Machine-learning estimates, not calculations

ML-estimated HSE06 run on monoclinic HfO2 (P21/c), W on Hf's site next to interstitial Cu finished: pair binding energy for Fermi level at the host's own trapped hole's level (positive if bound) = -1.19 eV